Co4Ni3Cu [I4/mmm] / ML-DFT-r2SCAN / modulus of elasticity in shear 93 GPa